Task: estimate the ML-r²SCAN with HSE06's shift result for a-HfO2–Y2O3 (82.4 mol% HfO2, 17.6 mol% Y2O3) (remark: a learned potential made the glass; this method failed a lab check).
Answer: estimated Tauc gap 5.50 eV

Task: estimate the ML-r²SCAN+rVV10 result for C12H8Ag3N3O7 (P-1).
Answer: formation energy -0.26 eV per atom

Q: What does ML-r²SCAN+U give for Cr2V3Mg2O11 (P21)?
A: The electron effective mass is 9.2 electron masses.

Q: What does ML-r2SCAN meta-GGA give for the (111) surface of BaNd2Ga2O7 (Cmcm)?
A: The surface energy is 1.24 J/m².

Q: What does ML-RPBE give for the (100) surface of Sc5GeTe4 (I4/m)?
A: The adsorption energy of O by RPBE is -1.45 eV.

Task: estimate the ML-r2SCAN meta-GGA result for Co85Si6P9 metallic glass (at.%) (remark: a learned potential made the glass).
Answer: density 8.30 g/cm³

Q: What does ML-r2SCAN meta-GGA give for the (10-11) surface plane of CdMgCe (P-62m)?
A: The surface energy is 0.98 J/m².

Task: estimate the ML-r²SCAN+rVV10 result for SnSr5Te6 (C2/m) (T = 300 K).
Answer: isotopically pure lattice thermal conductivity 3.20 W/(m K)

Q: What does ML-r²SCAN+rVV10 give for SrO (100) (Fm-3m) on GaAs (110) (F-43m) (remark: this method failed a lab check)?
A: The work of separation is 0.45 J/m².

Task: estimate the ML-r²SCAN+rVV10 result for amorphous Ge9Se84S7 (remark: a learned potential made the glass).
Answer: density 4.04 g/cm³

Q: What does ML-r2SCAN meta-GGA give for the technetium–nickel anti-site defect pair in TcNi (Pm-3m) (charge: 0)?
A: The energy to exchange two nearby atoms is 0.56 eV.

Q: What does an ML model of a dielectric-dependent hybrid + spin-orbit coupling give for KTaO3/SrSn0.5Ge0.5O3 on KNb0.75Sb0.25O3(001) (remark: this method failed a lab check)?
A: The hole barrier from the first layer into the second is 0.01 eV.